{"compound": "monoclinic SnO₂H₄Br₂", "space_group": "C2/m", "method": "ML-HSE", "electronic part of the relative permittivity (ε_el)": 3.59}
{"compound": "amorphous silicon aluminum boron oxynitride (Si₀.₅₉Al₀.₃₄B₀.₀₇O₀.₇₁₈N₀.₇₁₈)", "method": "ML-r2SCAN+rVV10", "remark": "a learned potential made the glass", "tensile modulus [GPa]": 169}
{"compound": "cubic MnTi₇C₈", "space_group": "Fm3̄m", "system": "(1 1 0) surface", "method": "ML-RPBE", "RPBE ΔE_ads(*H) [eV]": -0.90}
{"compound": "tetragonal tin(100) on a monoclinic Ga₄GeO₈(201̄) substrate", "method": "ML-r2SCAN+rVV10 with HSE06 band edges", "remark": "this method failed a lab check", "Schottky barrier Φ_n [eV]": -0.19}
{"compound": "tetragonal YSm₃Nd₃Pr", "space_group": "P4/mmm", "method": "ML-r²SCAN", "remark": "4f levels left out", "predicted energy gap [eV]": 0.00}
{"compound": "cubic palladium(111) on a monoclinic Ba₂Bi₂O₅(011) substrate", "method": "ML-r2SCAN+rVV10 with HSE06 band edges", "remark": "this method failed a lab check", "Schottky barrier Φ_n [eV]": 1.39}
{"compound": "Hf3Ta2Co3As4O24", "space_group": "Cmmm", "method": "ML-HSE06, on the structure from r2SCAN+U", "electronic part of the relative permittivity (ε_el)": 4.33}
{"compound": "amorphous Si94Ca6 oxynitride with 64% N", "method": "ML-r2SCAN with HSE06's shift", "remark": "a learned potential made the glass; this method failed a lab check", "predicted Tauc gap [eV]": 4.91}
{"compound": "rhombohedral SrSn₂As₂(0001) on a trigonal aluminum phosphate (0001) substrate", "method": "ML-r2SCAN+rVV10 with HSE06 band edges", "remark": "this method failed a lab check", "Schottky barrier Φ_n [eV]": 3.00}
{"compound": "YbNi4As8", "space_group": "I4/mmm", "method": "ML-r²SCAN", "remark": "without LO-TO splitting", "maximum zone-center phonon frequency (no LO-TO splitting) [1/cm]": 271}
{"compound": "Pnma PtSi(101) on P4/nmm BaZrN2(001)", "method": "ML-r2SCAN+rVV10", "remark": "this method failed a lab check", "ideal work of separation (W_sep) [J m-2]": 1.52}
{"compound": "tetragonal AgMg₃Ba₄", "space_group": "P4/mmm", "method": "ML-r²SCAN", "modulus of elasticity in shear [GPa]": 10.7}